Estimated by a model fitted to DFT

Formula	Symmetry	System	Theory	Remark	Result
bromellite (beryllium monoxide)	-	complex of Ag at the Be position and Ca at the Be position	surrogate hybrid DFT (HSE06)	shallow levels aren't counted	(-/3-) thermodynamic transition level above the valence band edge 9.16 eV
4H-SiC	P6$_3$mc	sulfur–cobalt complex (S$_\text{C}$–Co$_\text{i}$)	estimated hybrid DFT (HSE06)	-	binding energy for neutral pair from neutral constituents (energy released on pairing) 0.91 eV
bixbyite In2O3	Ia-3	Be on In's site next to Ti on In's site	estimated hybrid DFT (HSE06)	shallow levels aren't counted	(+/0) thermodynamic transition level below the conduction band edge 1.74 eV
rutile (TiO$_2$)	-	aluminum–lithium complex (Al$_\text{Ti}$–Li$_\text{i}$)	estimated hybrid DFT (HSE06)	-	binding energy for Al$_\text{Ti}^{-}$ + Li$_\text{i}^{+}$ → (Al$_\text{Ti}$-Li$_\text{i}$)$^{0}$ (energy released on pairing) 0.14 eV
monoclinic HfO$_2$	-	arsenic–lanthanum complex (AsO–LaHf)	ML-estimated hybrid DFT (HSE06)	shallow levels aren't counted	(+/0) thermodynamic transition level above the valence band edge 2.39 eV
alpha-Al$_2$O$_3$	-	zinc–lithium complex (Zn$_\text{Al}$–Li$_\text{i}$)	estimated hybrid DFT (HSE06)	shallow levels aren't counted	(2+/+) thermodynamic transition level above the valence band edge 0.22 eV
zinc-blende GaAs	F-43m	Si on Ga's site next to interstitial Ni	ML-hybrid DFT (HSE06)	-	binding energy for E$_F$ at midgap (energy released on pairing) 0.1 eV
α-quartz SiO$_2$	P3$_2$21	antimony–oxygen complex (Sb$_\text{Si}$–O$_\text{i}$)	ML-predicted hybrid DFT (HSE06)	-	binding energy for Sb$_\text{Si}^{+}$ + O$_\text{i}^{-}$ → (Sb$_\text{Si}$-O$_\text{i}$)$^{0}$ (energy released on pairing) 2.18 eV
zinc-blende SiGe	-	chromium–copper complex (Cr$_\text{Si}$–Cu$_\text{i}$), chemically ordered alloy	ML-predicted hybrid DFT (HSE06)	-	binding energy for Cr$_\text{Si}^{0}$ + Cu$_\text{i}^{+}$ → (Cr$_\text{Si}$-Cu$_\text{i}$)$^{+}$ (energy released on pairing) 0.46 eV
rhombohedral LaAlO$_3$	-	boron–vacancy complex (BLa–VLa)	surrogate hybrid DFT (HSE06)	-	binding energy for B$_\text{La}^{0}$ + V$_\text{La}^{3-}$ → (B$_\text{La}$-V$_\text{La}$)$^{3-}$ (energy released on pairing) 0.53 eV
Y$_3$Al$_5$O$_{12}$	Ia$\bar{3}$d	diffusion of the As$_\text{O}$-V$_\text{O}$ complex, garnet, singly negative	ML-predicted DFT (r2SCAN)	-	migration barrier 3.67 eV
CuAu-I ordered InGaAs$_2$	-	boron–boron complex (BGa–BGa), chemically ordered alloy	estimated hybrid DFT (HSE06)	-	binding energy for B$_\text{Ga}^{0}$ + B$_\text{Ga}^{0}$ → (B$_\text{Ga}$-B$_\text{Ga}$)$^{0}$ (energy released on pairing) -0.16 eV
cubic Y$_2$O$_3$	-	barium–carbon complex (Ba$_\text{Y}$–C$_\text{i}$)	estimated hybrid DFT (HSE06)	shallow levels aren't counted	(0/-) thermodynamic transition level below the conduction band edge 2.48 eV
wurtzite AlN	P63mc	Mo on Al's site next to interstitial Ni	estimated hybrid DFT (HSE06)	-	binding energy for neutral pair from neutral constituents (energy released on pairing) 0.8 eV
β-Si$_3$N$_4$	-	carbon–gallium complex (CSi–GaSi)	ML-predicted hybrid DFT (HSE06)	-	binding energy for neutral pair from neutral constituents (energy released on pairing) 0.93 eV
rutile GeO2	P42/mnm	La on Ge's site next to Sb on Ge's site	ML-hybrid DFT (HSE06)	-	binding energy for La$_\text{Ge}^{0}$ + Sb$_\text{Ge}^{+}$ → (La$_\text{Ge}$-Sb$_\text{Ge}$)$^{+}$ (energy released on pairing) 0.18 eV
GaP	F$\bar{4}$3m	diffusion of the Zr$_\text{Ga}$-V$_\text{Ga}$ complex, zinc-blende, doubly negative	ML-predicted DFT (r2SCAN)	-	migration barrier 2.14 eV
TiSi$_2$	Fddd	diffusion of the Au$_\text{Si}$-V$_\text{Si}$ complex, C54	ML-predicted DFT (r2SCAN)	-	migration barrier 1.33 eV
beta-Ga$_2$O$_3$	-	molybdenum–selenium complex (MoGa–SeO)	estimated hybrid DFT (HSE06)	-	binding energy for Mo$_\text{Ga}^{3+}$ + Se$_\text{O}^{0}$ → (Mo$_\text{Ga}$-Se$_\text{O}$)$^{3+}$ (energy released on pairing) 0.02 eV
ZnTe	F-43m	Cl on Te's site next to S on Te's site	surrogate hybrid DFT (HSE06)	shallow levels aren't counted	(+/-) thermodynamic transition level above the valence band edge 1.77 eV
ZnO	P63mc	Br migration by the interstitial mechanism, wurtzite, charge +3	ML-DFT (r2SCAN)	-	migration barrier 1 eV
zinc-blende ZnS	F$\bar{4}$3m	cadmium–phosphorus complex (CdZn–PZn)	ML-hybrid DFT (HSE06)	-	binding energy for Cd$_\text{Zn}^{0}$ + P$_\text{Zn}^{+}$ → (Cd$_\text{Zn}$-P$_\text{Zn}$)$^{+}$ (energy released on pairing) 0.25 eV
alpha-Ge	-	aluminum–iodine complex (AlGe–IGe)	surrogate hybrid DFT (HSE06)	shallow levels aren't counted	(+/0) thermodynamic transition level above the valence band edge 0.57 eV
SnO	P4/nmm	titanium diffusing interstitially, tetragonal, net charge +4	ML-DFT (r2SCAN)	-	migration barrier 1.06 eV